Crystal  Symmetry  System  Method  Remark  Result
SrCuP2O7  P2_1/c  -  ML-DFT-r2SCAN  -  effective mass (holes) 17.3 mₑ
Mg2SnSiP4  I-4  Re substituting for Si  ML-r2SCAN with HSE06 band edges  further charges may be stable  (1+/0) charge transition level above the VBM 1.05 eV
Sr3YCoO6  R-3c  -  ML-r2SCAN+U  -  m_e* 8.3 mₑ
Ni2ZrSb (nickel zirconium antimonide)  P6_3/mmc  interstitial Ni (Ni_i) diffusion, path: the easiest  ML-r2SCAN on a learned potential's paths  -  barrier height for migration 1.11 eV
MgGd2O4 (magnesium gadolinium oxide)  P3m1  at T = 300 K  ML-DFT-r2SCAN  -  phonon thermal conductivity of the isotopically pure crystal 4.8 W m⁻¹ K⁻¹
KLiV4Se9·2H2O  C2/c  -  ML-r2SCAN+U  -  m_e* 7.0 mₑ
BeSb2O6  P42/mnm  (103) surface  ML-DFT-r2SCAN  -  ionisation energy 7.77 eV
GdO2F2  R-3m  -  ML-r2SCAN+rVV10 and HSE06  -  electronic contribution to the dielectric constant 2.48
SrRh2P4 (strontium rhodium phosphide)  Fddd  (100) surface  ML-DFT-r2SCAN  -  vacuum work function 4.01 eV
amorphous S-Ta (32 at.% Ta, balance S)  -  -  ML-DFT-r2SCAN  a learned potential made the glass  zero-frequency dielectric constant 15.7
tetragonal LuPO4(110)/cubic Mg3NF3(100)  -  -  ML-r2SCAN+rVV10 with HSE06 band edges  -  valence band offset of the film with respect to the substrate -2.37 eV
YSb/diamond(111) stack  -  -  ML-DFT-r2SCAN  -  interface energy 3.41 J m-2
ErAl2 intermetallic  I4/mmm  -  ML-DFT-r2SCAN  -  resistivity ρ at 300 K 14.7 μΩ·cm
NbB2/β-Ga2O3(001) stack  -  -  ML-DFT-r2SCAN  -  interface energy 1.58 J m-2
Au2CuPTe4(001) surface  I-4  -  ML-r2SCAN+rVV10  -  surface formation energy 0.40 J m-2
amorphous aluminum hafnium silicon oxide (Al0.77Hf0.16Si0.07O1.615)  -  -  ML-r2SCAN+rVV10  a learned potential made the glass  ΔE_form -3.29 eV atom⁻¹